Calculated results with some random noise added

- m-HfO2, defect pair of the F interstitial and the H interstitial: approximate HSE06 hybrid DFT (remark: F_i–H_i can rearrange into a lower defect; F_i can rearrange into a lower defect) binding energy (positive if they attract) (F_i(-1) + H_i(+1) → F_i–H_i(0)) 0.08 eV